VCuIr2 in P4/mmm; ML-r²SCAN; volume dependence of the magnetic moment, ∂ln m/∂ln V 7.13
monoclinic Ba4Cu8Sn3Ge2O18 in P2; ML-r²SCAN; J_s 0.004 T